compound; theory; remark; predicted Tauc-plot optical bandgap [eV]
melt-quenched amorphous Nb54Sb15Te31; ML-r²SCAN with HSE06's shift; "a learned potential made the glass; this method failed a lab check"; 1.87
melt-quenched amorphous In0.39W0.3Si0.17Al0.14O2.035; ML-r²SCAN with HSE06's shift; "a learned potential made the glass; this method failed a lab check"; 4.21
amorphous Pb14Se20Te66; ML-r²SCAN with HSE06's shift; "a learned potential made the glass; this method failed a lab check"; 0.57
melt-quenched amorphous Ca0.88B0.12O1.06; ML-r²SCAN with HSE06's shift; "a learned potential made the glass; this method failed a lab check"; 4.60
melt-quenched amorphous B0.53Y0.35Hf0.12O1.56; ML-r²SCAN with HSE06's shift; "a learned potential made the glass; this method failed a lab check"; 6.24
melt-quenched amorphous As7Ga4S89; ML-r²SCAN with HSE06's shift; "a learned potential made the glass; this method failed a lab check"; 2.27
melt-quenched amorphous Ta0.49Zr0.24Al0.17Si0.1O2.16; ML-r²SCAN with HSE06's shift; "a learned potential made the glass; this method failed a lab check"; 4.89
amorphous As30Sb21Ga29Se20; ML-r²SCAN with HSE06's shift; "a learned potential made the glass; this method failed a lab check"; 0.64
melt-quenched amorphous AlHfSiOxNy (Al:Hf:Si = 71:20:9, O:N = 50:50); ML-r²SCAN with HSE06's shift; "a learned potential made the glass; this method failed a lab check"; 4.12
melt-quenched amorphous SiZrHfMgOxNy (Si:Zr:Hf:Mg = 63:18:12:7, O:N = 72:28); ML-r²SCAN with HSE06's shift; "a learned potential made the glass; this method failed a lab check"; 4.14
melt-quenched amorphous B0.55Te0.38Ti0.07O1.725; ML-r²SCAN with HSE06's shift; "a learned potential made the glass; this method failed a lab check"; 3.87
melt-quenched amorphous Al0.82P0.18O1.68; ML-r²SCAN with HSE06's shift; "a learned potential made the glass; this method failed a lab check"; 6.11